According to ML-r2SCAN+rVV10 shifted to the HSE06 gap, CsIBrF in R3m has a refractive index at 589 nm (across c) of 1.60.

According to ML-r2SCAN shifted to the HSE06 gap, Li2GeCrS4 in P-6m2 has a refractive index at 589 nm (across c) of 3.30.

According to ML-r2SCAN shifted to the HSE06 gap, Rb3InV2O8 in P-3m1 has a refractive index at 589 nm (across c) of 1.88.

According to ML-r2SCAN shifted to the HSE06 gap, AgPO4 in I-4 has a refractive index at 589 nm (across c) of 3.22.

According to ML-r2SCAN+U shifted to the HSE06 gap, CdRh2SnO6 in R3 has a refractive index at 589 nm (across c) of 2.79.

According to ML-r2SCAN shifted to the HSE06 gap, AgLi2AsS4 in I-42m has a refractive index at 589 nm (across c) of 2.47.

According to ML-r2SCAN shifted to the HSE06 gap+SOC, SrLa7Bi7Se22 in P321 has a refractive index at 589 nm (across c) of 4.44.

At the ML-r2SCAN shifted to the HSE06 gap level, ZnSbPO6 in R-3m shows a refractive index at 589 nm (across c) of 1.90.